formula & space group & functional & remark & highest zone-center phonon [cm-1] \\
\hline
ordered Hg$_{0.2}$Zn$_{0.8}$Te & I-4, No. 82 & ML-HSEsol & without LO-TO splitting & 190 \\
Na2LiNpS4 & P2/m & ML-r2SCAN+rVV10 & without LO-TO splitting & 345 \\
InHfPSe$_6$ & P6$_3$22, No. 182 & ML-r2SCAN+rVV10 & without LO-TO splitting & 364 \\
ordered LuIn$_{0.5}$Ga$_{1.5}$F$_9$ & Fm-3m, No. 225 & ML-r2SCAN & without LO-TO splitting & 669 \\
Rb3Sc6Br2F23 & P21/c & ML-r2SCAN+rVV10 & without LO-TO splitting & 627 \\
CsRbSn2P2 & R3m & ML-r2SCAN & without LO-TO splitting & 307 \\
SrCoSn$_2$ & Cmcm, No. 63 & ML-r2SCAN & without LO-TO splitting & 214 \\
orthorhombic Ba2ScAlS5 & Cmc2_1 & ML-r2SCAN+rVV10 & without LO-TO splitting & 501 \\
Ni$_2$TeO$_3$ & C2/c, No. 15 & ML-r2SCAN+U & without LO-TO splitting & 670 \\
LiLa2SbO6 & P21/c & ML-r2SCAN & without LO-TO splitting & 662 \\
LiMg$_3$O$_6$ & Cmmm, No. 65 & ML-r2SCAN & without LO-TO splitting & 1004 \\
SiVO$_4$ & I-4, No. 82 & ML-r2SCAN+U & without LO-TO splitting & 1080 \\